Estimates, from a fitted model

# ML-estimated Debye θ [kelvin]; ML-estimated room-temperature thermal conductivity [W m⁻¹ K⁻¹]; ML-estimated point of fusion [K]; ML-estimated bulk modulus [GPa]
Li0.3Nb0.94V0.06S2 333 2.02 1555 76
CoYB2 599 10.4 1885 170
BiCuF5 267 1.24 866 39
AuSrAs 229 2.07 1445 63
Pb0.96Sr0.04O1.968 297 7.4 1347 140
Rh2PtCo 356 77 1765 240
YbNi2Pb (Fm-3m) 187 18.0 1372 100
Ga0.84Sn0.16Pd 273 25.0 1201 130
Ba2LaCu2.7Mg0.3O6.85 384 4.39 1649 110
CePPd3 224 2.76 1454 110
Ta2V2.85Ge1.15 378 14.5 2201 200
KEr(WO4)2 (C2/c) 316 2.93 1563 120
Sr4LiMn6P7 329 3.06 1599 58
NiFe2Cd 293 29.9 1297 120
Al5La3O12 576 6.8 2071 150
Al2Sc4SrTe4S6 267 1.43 1499 49
FeTiSb 347 11.9 1583 110
Ta3Ge 257 11.6 2453 200
Nb0.29Mo0.71 409 110 2543 240
YOs4Sb12 273 2.36 1517 110
CoPrSi3 457 19.8 1603 110
IrFeLi2Sr2O10 363 2.20 1112 80
Mg0.36Pt0.64 277 42.0 1767 170
LuSiCo 356 8.0 1877 130
Te5W2 (Pbca) 135 3.34 1151 31
PdSn0.72Sb2.28 199 12.6 832 78
Mn3Lu2P5 388 5.2 1625 100
Ca3Ge2Co4 321 4.94 1378 68
IrZnPr2O6 352 2.85 1765 170
Sc2YbSi2 367 4.33 1910 80
P5F3 236 4.13 491 13
OsLa3 144 1.26 1204 43